ML-DFT-r2SCAN gives the (10-2) surface of La2In2Bi2O9 [P21/c] (from the bulk band edges) a VBM depth below vacuum of 5.3 eV. ML-DFT-r2SCAN gives GaAg6Ca12 [Im-3] a bulk modulus B_0 of 28 GPa. ML-r²SCAN+rVV10 gives Rb2PbO2 [P-1] a predicted E_gap of 2.2 eV. ML-DFT-r2SCAN predicts that the interface between largely disordered Ir3Zr and a-HfO2 (remark: a learned potential made the glass) has a rigid work of separation of 3.5 J/m^2. ML-r²SCAN with HSE06 band edges predicts that HfMo2 on InP(001) (remark: this method failed a lab check) has a barrier height Φ_Bn of 0.3 eV. ML-r²SCAN+rVV10 gives amorphous Cu51Sc49 oxynitride with 64% N (remark: a learned potential made the glass) a Young's modulus of 115 GPa. ML-r²SCAN+rVV10 predicts that amorphous 65Ga2O3-35Ta2O5 (mol%) (remark: a learned potential made the glass) has a Young's modulus of 94 GPa. ML-r²SCAN+rVV10 predicts that the InHg2AgTe4 (001) surface [I-42m] has a surface energy γ of 0.2 J/m^2. ML-DFT-HSE06 gives BiGa5Ba4O12Se [I-4] a predicted E_gap of 3.6 eV. ML-r²SCAN+rVV10 gives Ga2Ir2RuHf [P-3m1] a predicted E_gap of 0.0 eV. ML-DFT-r2SCAN predicts that the C8H22N2O7 (001) surface [P2_1] has a VBM depth below vacuum of 5.5 eV. ML-DFT-r2SCAN predicts that the Pt2Rh2Mg (10-11) surface [P-3m1] has a surface energy γ of 1.8 J/m^2. ML-r²SCAN+rVV10 predicts that a dilute Ba impurity in Bi [R-3m] has an enthalpy of solution from the pure element of -1.3 eV. ML-r²SCANh predicts that V2SiSnN6 [P-42m] has a static relative permittivity of 16. ML-r²SCAN+rVV10 gives Ag3S [P-31m] a formation energy of 0.0 eV atom⁻¹. ML-r²SCAN+rVV10 with HSE06 band edges predicts that the hexagonal InN(10-10)/tetragonal HgCdTe2(100) [zincblende (110)] heterojunction has a valence band offset ΔE_v (positive if lower in HgCdTe2) of -0.8 eV. ML-r²SCAN+rVV10 gives Sc6Np3Sb5Te3 [R-3m] an α_V/3 at 300 K of 11 ppm/K. ML-PBEsol+U gives WSO4 [Cmmm] (remark: without LO-TO splitting) a highest optical phonon frequency at Γ of 952 1/cm. ML-G0W0 with spin-orbit coupling gives Zn2Hg2TeSe3 [P4_12_12] a predicted E_gap of 0.8 eV. ML-r²SCAN with HSE06's shift gives amorphous 86HfO2-14TeO2 (mol%) (remark: a learned potential made the glass; this method failed a lab check) a predicted Tauc band gap of 4.4 eV. ML-DFT-r2SCAN gives Zn3PdY2O4 [P-4m2] a shear modulus of 32 GPa. ML-DFT-HSE06 gives Ca2SrAsPO8 [P-1] a high-frequency dielectric constant ε_∞ of 2.8. ML-r²SCAN+rVV10 gives As2S5 [C2/c] a shear modulus of 6 GPa. ML-r²SCAN+rVV10 gives a Pd(111) coating on RhSi(001) (remark: this method failed a lab check) a reversible work per unit area to separate the interface into two free surfaces of 3.8 J/m^2.